Estimated by a model fitted to DFT

crystal	symmetry	system	functional	remark	result
polar orthorhombic hafnium oxide	#29	pair made of a Mn interstitial defect and a Ta atom occupying a Hf lattice site	estimated HSE06	-	association energy ((Ta_Hf-Mnᵢ)[−] from Ta_Hf[0] + Mnᵢ[−], positive means attraction) 0.68 eV
4H-silicon carbide	-	pair made of a H interstitial defect and a Cu atom occupying a C lattice site	ML-estimated HSE06	shallow levels aren't counted	donor level (+/0) below E_c 2.44 eV